Calculated results with some random noise added

At the approximate HSE06 level, the first-neighbour pair formed by the As_N substitutional defect and Zn at a site normally held by Ga in wurtzite GaN (remark: As_N–Zn_Ga(+3) can rearrange into a lower defect; As_N–Zn_Ga can rearrange into a lower defect) shows a fixed-charge binding energy for As_N(+1) + Zn_Ga(0) + 2 h⁺ → As_N–Zn_Ga(+3) of 1.97 eV.

According to approximate HSE06, a complex of a vacant O site and F substituting for O at nearest-neighbour separation in sapphire (Al2O3) has a defect-pair binding energy for F_O(+1) + v_O(0) → F_O–v_O(+1) of -0.17 eV.

At the approximate HSE06 level, the first-neighbour pair formed by Be on the B sublattice and Mg at a site normally held by B in bulk hexagonal BN (remark: the host may rearrange around Be_B–Mg_B(+1)) shows a binding energy of the complex formed via Be_B(0) + Mg_B(+1) → Be_B–Mg_B(+1) of 0.53 eV.

At the approximate r2SCAN level, vacancy-mediated nitrogen diffusion in SiC (P63mc) (4H, on C's site, paired with a vacancy of C, charge +2, unpaired electrons: 1) shows a kinetic barrier to long-range diffusion (within the (0 0 1) plane) of 4.38 eV.

At the approximate HSE06 level, Ti on the Si sublattice directly beside a vacant Si site in beta-Si3N4 (P63/m) (remark: Ti_Si–v_Si(0) can rearrange into a lower defect; the host may rearrange around Ti_Si–v_Si(0); Ti_Si–v_Si can rearrange into a lower defect; v_Si can rearrange into a lower defect) shows a binding energy for Ti_Si(0) + v_Si(0) → Ti_Si–v_Si(0) of 0.95 eV.

According to approximate HSE06, a carbon atom occupying a nitrogen site beside aluminum substituting for silicon in sinoite (Si2N2O) has a transition level below conduction band (0/-1) of 5.64 eV.

According to approximate HSE06, migration of interstitial H in AlN (P63mc) (wurtzite, charge -1) has a migration barrier (along [0 0 1]) of 1.9 eV.

At the approximate HSE06 level, the nearest-neighbour configuration of O at a site normally held by C and substitutional Sn on the C site in C (Fd-3m) shows a complex binding energy, O_C(-2) + Sn_C(0) → O_C–Sn_C(-2) of 5.07 eV.

At the approximate HSE06 level, the Ti_Ga-Zr_Ga complex in β-Ga2O3 shows a binding energy (positive if they attract) (Ti_Ga(+1) + Zr_Ga(+1) → Ti_Ga–Zr_Ga(+2)) of -0.21 eV.

At the approximate HSE06 level, Ba on the Hf sublattice as a nearest neighbour of one S atom in place of a host O atom in monoclinic HfO2 (P21/c) shows a binding energy (positive if they attract) (Fermi level at the conduction band's bottom) of 0.85 eV.

According to approximate HSE06, the Bi_Si-Pt_Si complex in diamond cubic Si (Fd-3m) has a binding energy of the complex formed via Bi_Si(+1) + Pt_Si(-1) → Bi_Si–Pt_Si(0) of 0.42 eV.

According to approximate HSE06, a nearest-neighbor pair of a vacant oxygen site and substitutional tantalum on the hafnium sublattice in HfZrO4 (Pc) (an ordered alloy) has a transition level above valence band (+1/0) of 4.65 eV.

At the approximate HSE06 level, the V_Hf-V_O pair in HfSiO4 (I41/amd) shows a -2/-3 level, VBM-referenced of 4.33 eV.

According to approximate HSE06, a complex of one O atom in an interstitial position and Ge substituting for Zr at nearest-neighbour separation in monoclinic ZrO2 (P21/c) has a binding energy when E_F lies at the conduction band's bottom of -0.04 eV.

At the approximate HSE06 level, the first-neighbour pair formed by a single Sn atom replacing In and the H interstitial in In0.5Ga0.5As, with In and Ga in alternate (001) planes (the real alloy is mostly random) shows an energy gain upon Sn_In(+1) + H_i(+1) + 2 e⁻ → Sn_In–H_i(0) of -0.11 eV.

According to approximate HSE06, Fe atom at an interstitial site in the +3 charge state in Y2O3 (Ia-3) (bixbyite, unpaired electrons: 5) has a hopping barrier for long-range diffusion (in all three dimensions) of 1.38 eV.